# Output of a DFT surrogate (not simulated directly)

With ML-r2SCAN, we obtain for YIn2Si12Ag2Pd (P-1) a bare plasma frequency ωpl of 2.7 eV.
Calculations on the V(Cu) defect in HgCuTeI (#129) (in the growth environment that most promotes this defect) with ML-r2SCAN with HSE06 band edges (remark: further charges may be stable) yield a ΔHf (EF = E_VBM + Eg/2) of -0.1 eV.
With ML-BEEF-vdW, on RPBE's structures, we obtain for the (110) facet of Ge4Te3S (#31) a ΔE_ads of S* (DFT, BEEF-vdW) of 0.3 eV.
With ML-r2SCAN+rVV10, we obtain for La10Zr5Sb2N3 (#2) a bare plasma frequency ωpl of 1.7 eV.
With ML-r2SCAN, we obtain for ScNbCr4 (#71) an incompressibility of 98 GPa.
Calculations on InAs3Se3 (#25) with ML-r2SCAN+D4 yield an incompressibility of 23 GPa.
Calculations on non-crystalline Si0.53La0.47O1.24N0.35 with ML-r2SCAN+rVV10 (remark: a learned potential made the glass) yield a density ρ of 4.7 g/cm^3.
With ML-RPBE, we obtain for the (113) facet of VCr2Ga (#40) a RPBE adsorption energy of O of -2.0 eV.
Calculations on Ta3NbAs4O20 (#62) with ML-HSE06 yield a high-frequency relative permittivity of 3.4.
With ML-r2SCAN, we obtain for Ti in dilute solid solution in elemental antimony (#139) a solution enthalpy referenced to the pure solute element of 0.0 eV.
With ML-HSE06, we obtain for Na2CaSc2S9 (#166) a predicted band gap Eg of 2.3 eV.
Calculations on the (001) facet of EuEr2S4 (#62) (from the bulk band edges) with ML-HSE06 (remark: 4f levels left out) yield an ionization potential (IP) of 5.0 eV.
Calculations on non-crystalline Ta2O5-Sc2O3-TiO2 (molar ratio 61:29.5:9.5) with ML-r2SCAN+rVV10 (remark: a learned potential made the glass) yield a ΔE_form of -3.3 eV/atom.
Calculations on TiIr on AlGaN2(0001) with ML-r2SCAN with HSE06 band edges (remark: this method failed a lab check) yield a Schottky barrier height for electrons of 1.5 eV.
With ML-r2SCAN+U, we obtain for gadolinium(III) arsenate (#2) an effective mass of electrons of 0.5 mₑ.
Calculations on the Ga0.5In0.5P/GaP heterojunction grown on In0.3125Ga0.6875P(001) with ML-HSE06+SOC (remark: this method failed a lab check) yield a VBO (In0.5Ga0.5P relative to GaP) of -0.1 eV.